Surrogate-model predictions

Within surrogate r2SCAN+rVV10, I41/a strontium tungstate (001) with an I-42d zinc tin phosphide (100) overlayer is found to have a work per unit area to separate the interface into two free surfaces of 0.4 J/m2.
P63/mcm Zr5Al3C(10-11) on Fm-3m Al(100) was studied in surrogate r2SCAN+rVV10, where its work per unit area to separate the interface into two free surfaces equals 2.9 J/m2.
P21/c tantalum oxynitride (100) with a P63mc aluminum nitride (11-20) overlayer was studied in surrogate r2SCAN+rVV10, where its work per unit area to separate the interface into two free surfaces equals 3.4 J/m2.
Fdd2 platinum tetrafluoride (100) with a P63mc molybdenum mononitride (11-20) overlayer was studied in surrogate r2SCAN+rVV10 (remark: this method failed a lab check: work of separation), where its work per unit area to separate the interface into two free surfaces equals 3.7 J/m2.
Pmmn Ag3Sn (001) with a Pnma cobalt monoboride (110) overlayer was studied in surrogate r2SCAN+rVV10, where its work per unit area to separate the interface into two free surfaces equals 2.6 J/m2.
Fm-3m Cs2SnCl6(111) on P63mc ZnS(0001)B was studied in surrogate r2SCAN+rVV10, where its work per unit area to separate the interface into two free surfaces equals 0.3 J/m2.
Within surrogate r2SCAN+rVV10, Pnma NiSi(111) on Fm-3m Cs2SnCl6(110) (remark: this method failed a lab check: work of separation) is found to have a work per unit area to separate the interface into two free surfaces of 0.9 J/m2.
Within surrogate r2SCAN+rVV10, P42/nmc zirconia (001) with a Fm-3m lanthanum monotelluride (100) overlayer (remark: this method failed a lab check: work of separation) is found to have a work per unit area to separate the interface into two free surfaces of 0.9 J/m2.